# A fitted model's guesses for real and hypothetical materials

ML-r2SCAN+rVV10 run on cesium lanthanum selenide CsLaSe2 (No. 160) finished: formation energy from the elements = -2.08 eV atom⁻¹
ML-r2SCAN+rVV10 run on P-3m1 Sc2C(01-11) on Fd-3m Ca2Nb2O7(110) (remark: this method failed a lab check) finished: W_sep = 1.94 J/m2
an ML model of a dielectric-dependent hybrid + spin-orbit coupling run on LaAl0.5Lu0.5O3/KNbO3 heterojunction on Ba0.5Ca0.5TiO3(001) (remark: this method failed a lab check) finished: band offset VBM(first layer) − VBM(second layer) = 0.27 eV
ML-r²SCAN run on TiCr2 in contact with GaP(001) finished: interfacial energy = 0.02 J/m2